All results below come from a machine-learned surrogate that estimates what the named method would give; none is a calculation or measurement. Some random noise has been added.

With ML-r2SCAN, the segregation energy (negative when the best interface site is more stable than a site inside the semiconductor) for one Fe atom in an interstitial position at the Ge(100) face beneath a layer of Sb (remark: an idealized interface) is -1.8 eV.
For Mo5Si3(101) (W5Si3 type) coated with Sn(100), with B at 8.7 atoms per nm² at the boundary (remark: this method has passed no lab check, and failed one on pairs that react), ML-r2SCAN+rVV10 gives the relaxed work of separation (impurity left on the energetically preferred surface) as 1.4 J m⁻².
If you need the overall binding energy for the vacancy-dopant cluster Zn3BV in diamond cubic silicon (remark: all defects neutral), ML-HSE06 gives 5.69 eV.
We consider an interstitial aluminum atom next to a cobalt dopant on a tin site (Alᵢ–Co_Sn) in α-OSn (No. 129), for which the ML-HSE06 binding energy (positive if they attract) (between neutral defects) is 1.3 eV.
[ML-r2SCAN] The impurity-modified work of separation for Pt3Sn(111) on SiO2(0001) (quartz structure) with 4.9 C atoms per square nanometre trapped beneath the film (remark: not checked against measurements) is about 0.03 J m⁻².
If ML-r2SCAN is used for YGe on Si(111) with one C atom in an interstitial position at the interface (remark: an idealized interface), the resulting bulk-to-interface transfer energy (dopant energy at the best interface site minus that in the semiconductor) is about -1.82 eV.
The ML-HSE06 prediction for the Eb (isolated defects minus complex) for neutral defects of an Ag substitutional paired with a Mn substitutional in α-germanium is about 0.3 eV.
The ML-HSE06 result for the binding energy Eb (neutral defects, positive if bound) of the Bi–O complex (Bi_O–O_i) in cuprite (Cu2O) is about 0.5 eV.
In ML-r2SCAN, the bulk-to-interface transfer energy (dopant energy at the best interface site minus that in the semiconductor) associated with interstitial Zr at the Y5Sn3/Si(100) interface (remark: an idealized interface) is -1.7 eV.
The value we adopt for the ML-HSE06 binding energy (positive if they attract) (between neutral defects) of a defect pair of interstitial niobium and an yttrium substitutional on tin in cassiterite (stannic oxide) is 3.7 eV.
The ML-HSE06 binding energy (positive if they attract) (between neutral defects) for the As$_{Si}$-V$_{Ge}$ associate in zinc-blende Si$_{0.5}$Ge$_{0.5}$ (chemically ordered alloy) is about 1.84 eV.
